Machine-learning estimates for materials that may not exist

| crystal | symmetry | case | method | remark | result |
|---|---|---|---|---|---|
| KVO(PO4) | Pm, No. 6 | - | ML-r2SCAN+U | - | hole mass 9.8 m_e |
| InMoN | P4/nmm, No. 129 | - | ML-r2SCAN | - | resistivity at 300 K 27.7 μΩ cm |
| C9H10EuNO12 | P-1, No. 2 | at a temperature of 300 K | ML-r2SCAN+rVV10 | - | isotopically pure lattice thermal conductivity 1.60 W/(m K) |
| amorphous Si0.45La0.26Y0.22Sc0.07Ox | - | - | ML-HSE06 | a learned potential made the glass | predicted gap with tail states 5.71 eV |
| Ba24FeZr5O36 | P1 | (010) surface | ML-r2SCAN | - | ionization potential 2.73 eV |
| Mo solute in Ni at 600 K | - | - | ML-r2SCAN | - | free energy of segregation to grain boundaries -0.28 eV |
| Pd5B2P | I4/mcm, No. 140 | boron–palladium anti-site defect pair, charge: 0 | ML-r2SCAN | - | energy to exchange two nearby atoms 2.93 eV |
| Tl2WF6 | P-3m1, No. 164 | - | ML-r2SCAN+U | - | hole mass 12.6 m_e |
| NaCa3SiS3 | Pban, No. 50 | - | ML-r2SCAN | - | mean electron effective mass 0.53 electron masses |
| amorphous Si0.5Al0.35Ti0.1Y0.05Ox | - | - | ML-r2SCAN with HSE06's shift | a learned potential made the glass; this method failed a lab check | predicted Tauc gap 4.54 eV |
| Cd0.5625Zn0.4375Se/Ga0.75In0.25As on a (001) AlP substrate | - | - | ML-HSE06 + spin-orbit coupling | this method failed a lab check | electron barrier from the first layer into the second 0.23 eV |
| CuCd2O3 | R-3m, No. 166 | Zn at the Cu position | an ML model of the study of a defect (r2SCAN, against HSE06's band edges) | further charges may be stable | defect's formation energy in mid-gap, under the growth that favours it 0.46 eV |
| Pm-3n V3Sb(110) on P42/nmc Zn3P2(100) | - | - | ML-r2SCAN+rVV10 | this method failed a lab check | work of separation 4.04 J/m² |
| PdSn3 on N-terminated diamond(111) | - | - | ML-r2SCAN | - | interface energy 4.04 J/m² |
| amorphous gallium hafnium oxynitride (Ga0.8Hf0.2O1.124N0.317) | - | - | ML-r2SCAN+rVV10 | a learned potential made the glass | density 6.31 g/cm³ |
| interface between VPt3 and SiGe(110) | - | - | ML-r2SCAN with HSE06 band edges | this method failed a lab check | electron barrier 0.82 eV |
| MgCr3S4 | P42/mnm, No. 136 | (110) facet | ML-r2SCAN | - | surface energy 0.48 J/m² |
| BiSe2(100) with an InAs(110) overlayer | - | - | ML-r2SCAN+rVV10 with HSE06 band edges | - | valence offset (film less substrate) 0.14 eV |
| Cu(NO3)2 | P21/c, No. 14 | C at the O position | ML-HSE06 | further charges may be stable | transition level above valence band (+1/0) 1.32 eV |
| C14H13N5O2S | P-1, No. 2 | - | ML-r2SCAN+rVV10 | - | hole mass 9.6 m_e |
| Cs2NaYbCl6 | C2, No. 5 | - | ML-r2SCAN+rVV10 | - | mean electron effective mass 32 electron masses |
| Ba2CaB2Sb4 | C2/m | - | ML-r2SCAN+rVV10 | - | shear modulus 17.9 GPa |
| In solute in Ru at 900 K | - | - | ML-r2SCAN | - | free energy of segregation to grain boundaries -0.72 eV |
| In0.3125Ga0.6875As0.375Sb0.625/InP0.625As0.375 on a (110) GaSb substrate | - | - | ML-HSE06 + spin-orbit coupling | this method failed a lab check | electron barrier from the first layer into the second -0.28 eV |
| Zn4As2Se | P2/m, No. 10 | I at the Se position | ML-r2SCAN+rVV10 with HSE06 band edges | further charges may be stable | transition level above valence band (0/-1) 0.90 eV |
| YFe3Ni2 | P6/mmm | - | ML-r2SCAN | - | resistivity at 300 K 16.5 μΩ cm |
| interface between Y5Sn3 and CdTe(001) | - | - | ML-r2SCAN | - | interface energy -0.78 J/m² |
| V2Mn3Al3 | Immm | - | ML-r2SCAN | - | plasma frequency 2.82 eV |
| double-layer SiAs | - | - | ML-r2SCAN+rVV10 | this method failed a lab check | work of separation 0.257 J/m² |
| TiSn7 | I4/mmm, No. 139 | (114) facet | ML-r2SCAN | - | adsorption energy of S by r2SCAN -1.34 eV |
| SbSiTe4 | P3, No. 143 | - | ML-r2SCAN+rVV10 | - | bulk modulus 22.6 GPa |
| BaF2 | Fm-3m, No. 225 | (111) facet, from the bulk band edges | ML-HSE06 | - | ionization potential 8.92 eV |